1. F-43m InP(111)B covered by R-3c AlF3(10-11): ML-r²SCAN+rVV10 shortest distance across 2.20 Å